Surrogate-model predictions

ML-r2SCAN+rVV10 predicts that a cubic lead (100)/tetragonal actinium oxybromide (001) stack (remark: this method failed a lab check: work of separation) has a work per unit area to separate the interface into two free surfaces of 0.19 J/m^2.